These calculated values have been blurred a little, so none is exact.

In the case of migration of the Ge interstitial in rhombohedral LiTaO3 (R3c, net charge +4), the migration barrier in all three dimensions from approximate r²SCAN is about 2.99 eV.
Entry for the junction between GeSn (3.125% Sn) and SiGe (65.625% Ge) (substrate: Ge(001)): approximate HSE06 with spin–orbit coupling ΔE_c (second layer relative to the first layer) = about 0.1 eV.
System: In0.5Ga0.5As0.75P0.25/InAs0.0625P0.9375 on InP(110); functional: approximate HSE06 with spin–orbit coupling; ΔE_v (first layer relative to the second layer): about 0.25 eV.
Approximate HSE06 with spin–orbit coupling predicts the ΔE_v (first layer relative to the second layer) for Cd0.3125Mg0.6875S/Ge on GaAs(110) to be -2.84 eV.
This section concerns a pair made of substitutional In and substitutional Sb in diamond-cubic Ge, whose energy of the lowest-lying structure found with net charge 0 and pair distance 4.71 Å, referenced to the closest pair in approximate r²SCAN is 0.3 eV.
In the approximate HSE06 with spin–orbit coupling description of the junction between GaN and InGaN (18.75% In) (substrate: GaN(0001)), the ΔE_c (second layer relative to the first layer) is -0.33 eV.
Note on Sn for Si in the film (site 8, with 8 Ti and 1 Si as neighbours) at a contact of amorphous Ti0.62Si0.38 on Si, sample 2: segregation energy E_seg from the bulk with approximate r²SCAN (VASP, relaxed, k points: 4, spin orbit: False) is about 0.75 eV.
